Output of a DFT surrogate for materials that may not exist.

[ML-r2SCAN meta-GGA] Ir1 O5 Sr2 (R3, #146), at 300 K: monoisotopic lattice thermal conductivity = 2.32 W m-1 K-1
[ML-r2SCAN meta-GGA] Ta6ScSn (Pm-3), (201) surface: electron work function = 3.97 eV